Compound, Space group, System, Functional, Remark, E(−/0) - E_VBM [eV]
Al5O3P3, "P21/c, No. 14", O antisite on the P site, ML-DD-RSH-CAM, further charges may be stable, 2.8
SrLaAgTeSe2, C2/c, Zr on La's site, ML-r²SCAN+rVV10 with HSE06 band edges, further charges may be stable, 1.9
Bi3(TeO6)(BO3), P63, Pb on Bi's site, ML-r²SCAN with HSE06 band edges, further charges may be stable, 1.1
BiSb3Te6, "Cm, No. 8", Pb-for-Bi substitution, ML-r²SCAN+rVV10 with HSE06 band edges, further charges may be stable, 0.0
CdCu2GeS2Te2, "C2, No. 5", Cu vacancy defect, ML-DFT-HSE06, further charges may be stable, 0.0
VOF3 (vanadyl trifluoride), "P1, No. 1", O antisite on the F site, ML-r²SCAN+rVV10 with HSE06 band edges, further charges may be stable, 3.0
BrO4Y3, "Cmcm, No. 63", Se-for-Br substitution, ML-DD-RSH-CAM, further charges may be stable, 2.9
CuGeS7Y3, "P63, No. 173", Sb-for-Ge substitution, ML-DFT-HSE06, further charges may be stable, 1.8
Zn2SnTiP4, I-4, Sm on Ti's site, ML-r²SCAN with HSE06 band edges, further charges may be stable; 4f levels left out, 0.3
HfSiTe4, "Cmce, No. 64", As-for-Te substitution, ML-r²SCAN with HSE06 band edges, further charges may be stable, 0.1
AsBePSn, "I212121, No. 24", As vacancy defect, ML-DFT-HSE06, further charges may be stable, 0.8
ordered Sr0.5Ca0.5Te0.5Se0.5, "I4132, No. 214", Li-for-Ca substitution, ML-r²SCAN+rVV10 with HSE06 band edges, further charges may be stable, 0.3
Sr3Ga3SbSi2O14, P321, C on Sb's site, ML-r²SCAN with HSE06 band edges, further charges may be stable, 2.3
Li7O6V, "R3, No. 146", Li vacancy defect, ML-r²SCAN with HSE06 band edges, further charges may be stable, 1.3
Ga2SeSi, "I-42d, No. 122", In-for-Si substitution, ML-DD-RSH-CAM, further charges may be stable, 0.3
CuAlO2 (copper(I) aluminate), "P63/mmc, No. 194", N-for-O substitution, ML-DFT-HSE06, further charges may be stable, 0.7